Estimates, from a fitted model

Columns: ML-estimated band gap energy [electronvolts]; ML-estimated formation enthalpy [eV/atom]; ML-estimated θ_D [K]
Pb₀.₉₉₆S₀.₉₂₇₂O₀.₀₄₈₈I₀.₀₂₈ is 0.76 -0.51 178
BaCaCdP₂ is 1.7 -1.1 284
Sr₂Te₃ is 1.1 -1.5 181
GdYO3 is 5.8 -3.9 438
Cu₂Zn₀.₃Ba₀.₇GeSe₄ is 1.7 -0.72 240
La₄AlInS₉ is 2.8 -2.0 280
orthorhombic Ba₀.₉₇Mn₀.₀₃Fe₂S₃ (Cmcm, orthorhombic) is 0.15 -1.2 246
CeCuTe₂ is 0.9 -1.1 199
TlIrI₃ is 1.3 -0.37 109
CsCaI₃ is 5.2 -1.9 118
Cs3Cu3Cl7.07Br0.93OH is 2.1 -1.3 145
Mn₂As₃Cl is 1.2 -0.50 260
La₆Re₄Se₃O₃₂ is 3.4 -2.3 297
NiHgSe₂O₆ is 3.4 -0.9 261
C2/m Sr2Ni0.64Zn0.36TeO6 is 3.8 -2.3 393
BaCu₀.₈₅Ag₀.₁₅SeF is 2.9 -2.2 251
Tb₄Ti(SeS)₄ is 0.49 -2.0 262
BiS₀.₃O₀.₇I is 1.5 -0.8 141
Fe2Si3 is 0.57 -0.34 704
orthorhombic Li₀.₄Ag₀.₆InSe₂ (Pna2₁, orthorhombic) is 1.7 -0.67 191
Pb₃ZnNb₂O₉ is 3.2 -2.1 309
La₈In₂S₁₅ is 2.2 -2.1 283
Cs₀.₈Rb₀.₂TaWO₆ is 3.6 -2.6 320
Cs4SnPb3I6Cl6 is 1.9 -1.4 125
Fm-3m Ba2CsTiF6 is 2.3 -3.5 241
La₁.₀₂Bi₀.₉₈S₃ is 1.0 -1.4 242
orthorhombic S₅Sr₂Zn (Pnma, orthorhombic) is 2.7 -1.5 294
Sr₄SbN₀.₁As₀.₉O is 1.4 -1.7 258
NaMn₀.₉₈Zn₀.₀₂Sb is 0.77 -0.39 223
Yb₃Tl₃V₄O₁₆ is 2.8 -2.7 301
Sr2AlSbO6 is 4.4 -2.9 591
Ca0.5Sr0.5Au2O4 is 2.1 -1.2 298